Estimates from a network trained on simulations for possibly hypothetical materials (not first-principles results):

| Formula | Theory | Remark | Work of separation W_sep [J m⁻²] |
|---|---|---|---|
| Pnma Ni2Ge(001) on Fm-3m SrO(100) | ML-r²SCAN+rVV10 | this method failed a lab check | 1.33 |